At the ML-r2SCAN level, amorphous Si67Mg33 oxynitride with 11% N (remark: a learned potential made the glass) shows a formation energy of -2.7 eV/atom.
According to ML-r2SCAN+D3, Ga24Si19As16Te31Se10 glass (remark: a learned potential made the glass) has a formation energy of -0.2 eV/atom.
At the ML-r2SCAN level, 91SiO2-9TiO2 glass (mol%) (remark: a learned potential made the glass) shows a formation energy of -2.9 eV/atom.
At the ML-r2SCAN+D3 level, Ge35Si7Te58 glass (remark: a learned potential made the glass) shows a formation energy of 0.1 eV/atom.
At the ML-r2SCAN level, 83SiO2-8.8La2O3-8.2Al2O3 glass (mol%) (remark: a learned potential made the glass) shows a formation energy of -3.1 eV/atom.
At the ML-r2SCAN level, amorphous Si45Y28Ta27 oxynitride with 32% N (remark: a learned potential made the glass) shows a formation energy of -2.5 eV/atom.
According to ML-r2SCAN+D3, Ge40As13S47 glass (remark: a learned potential made the glass) has a formation energy of -0.1 eV/atom.
At the ML-r2SCAN+D3 level, As25Si11Te58Se6 glass (remark: a learned potential made the glass) shows a formation energy of 0.1 eV/atom.